Estimates, from a fitted model

ML-estimated band gap [eV]:
CsInW₂O₈, 4.6
Ru₂HgRbBr₈Cl, 1.6
Zn₂SiSe₄, 3.0
NbCu3Se0.27S3.73, 2.5
BiO₈PS₂, 4.0
Sn₀.₉₆₇₁Ba₀.₀₂₉₉Te (tin barium telluride), 0.26
P21/c KLa3Se5, 2.2
ordered BaTe₂.₅S₁.₅, 1.3
AsCl0.02I0.98Se, 1.8
Pnma GeSe0.9S0.1, 1.2
LiCl0.98Br0.02, 9.0
Gd₀.₉₅Ho₀.₀₅YFe₂O₆, 2.0
TlGaSe₀.₆Te₁.₄, 1.0
LaCsC₂O₆, 6.0
Cs2HfAg2Te4, 1.9
ReSO, 1.3
Ag₃LiBa₆K₂N₆, 1.3
Sn₀.₉₁V₀.₀₉S₂ (tin vanadium sulfide), 1.8
InAs₀.₇₄P₀.₂₆, 0.59
Hf1.2O4Ti0.8, 3.6
La₃SiKS₇, 3.2
Na₀.₈₇Li₀.₁₃AsSe₂, 1.7
AlSb₀.₃As₀.₇, 1.8
YZrAgSe₄ (yttrium zirconium silver selenide), 1.2